crystal & space group & system & method & median free path (heat carriers) [nm] \\
\hline
Cs2Gd6N2S7 & C2/m & at 300 K & ML-r²SCAN+rVV10 & 23.4 \\
NaTiO$_{5}$N & P2$_{1}$/c, No. 14 & at 300 K & ML-r2SCAN & 3.7 \\
K2S & Fm-3m & at 300 K & ML-r²SCAN+rVV10 & 22.8 \\
Mo$_{3}$In$_{2}$O$_{12}$ & C2/c, No. 15 & at 300 K & ML-r2SCAN & 12.9 \\
Cu$_{3}$Sr$_{2}$O$_{5}$ & Cmmm, No. 65 & at 300 K & ML-r2SCAN & 19.2 \\
Al$_{2}$BaO$_{4}$ & Cmcm, No. 63 & at 300 K & ML-r2SCAN & 11.0 \\
V$_{2}$O$_{5}$ & P2$_{1}$2$_{1}$2$_{1}$, No. 19 & at 300 K & ML-r2SCAN & 10.1 \\
MgNa$_{2}$F$_{4}$ & Pbam, No. 55 & at 300 K & ML-r2SCAN & 6.4 \\
CdAg$_{2}$GeS$_{4}$ & Pna2$_{1}$, No. 33 & at 300 K & ML-r2SCAN & 18.6 \\
Cs4CdP2 & R-3m & at 300 K & ML-r²SCAN+rVV10 & 14.1 \\
Ga$_{2}$AsIrSe$_{3}$ & P6$_{3}$/mmc, No. 194 & at 300 K & ML-r²SCAN+rVV10 & 113 \\
MgTe$_{6}$O$_{13}$ & R$\bar{3}$, No. 148 & at 300 K & ML-r2SCAN & 35.0 \\
PuRb$_{2}$Cl$_{6}$ & Fm$\bar{3}$m, No. 225 & at 300 K & ML-r²SCAN+rVV10 & 4.1 \\
Al$_{2}$AgLiTe$_{4}$ & I$\bar{4}$, No. 82 & at 300 K & ML-r²SCAN+rVV10 & 90 \\
Ni$_{3}$CoRb$_{8}$F$_{24}$ & Fm$\bar{3}$m, No. 225 & at 300 K & ML-r²SCAN+U & 9.0 \\
FeTiB$_{2}$O$_{6}$ & P$\bar{3}$1c, No. 163 & at 300 K & ML-r²SCAN+U & 24.4 \\
RaCa2MgSi2O8 & P-3m1 & at 300 K & ML-r2SCAN & 8.8 \\
HoCsSe$_{2}$ & R$\bar{3}$m, No. 166 & at 300 K & ML-r²SCAN+rVV10 & 18.0 \\
UCaBa$_{2}$O$_{6}$ & Fm$\bar{3}$m, No. 225 & at 300 K & ML-r2SCAN & 2.69 \\
Al(SeO3)F & P21/c & at 300 K & ML-r2SCAN & 50 \\
NaFeC$_{2}$O$_{6}$ & R$\bar{3}$, No. 148 & at 300 K & ML-r²SCAN+U & 15.6 \\
RbCs$_{5}$H$_{6}$ & C2/m, No. 12 & at 300 K & ML-r2SCAN & 17.5 \\
Li3Fe2CrO6 & P-1 & at 300 K & ML-r²SCAN+U & 28.4 \\
Ag$_{2}$MgGe$_{2}$Se$_{3}$SO$_{4}$ & P$\bar{1}$, No. 2 & at 300 K & ML-r2SCAN & 3.41 \\
Na$_{2}$B$_{10}$H$_{10}$ & P6$_{4}$22, No. 181 & at 300 K & ML-r2SCAN & 11.1 \\
ZnMg$_{2}$SrF$_{8}$ & P$\bar{1}$, No. 2 & at 300 K & ML-r2SCAN & 6.7 \\
NbCrRa$_{2}$O$_{6}$ & P6$_{3}$/mmc, No. 194 & at 300 K & ML-r²SCAN+U & 67 \\
CuSrF$_{6}$ & P$\bar{1}$, No. 2 & at 300 K & ML-r2SCAN & 5.0 \\
CrRb$_{3}$Cl$_{6}$ & P$\bar{3}$1c, No. 163 & at 300 K & ML-r²SCAN+U & 14.4 \\
Am$_3$AuO$_6$ & P$\bar{1}$ & at 300 K & ML-r2SCAN & 40 \\
SnPdBaO$_{6}$ & P312, No. 149 & at 300 K & ML-r2SCAN & 21.0 \\
Y$_{5}$Ga$_{3}$O$_{12}$ & I2$_{1}$2$_{1}$2$_{1}$, No. 24 & at 300 K & ML-r2SCAN & 97 \\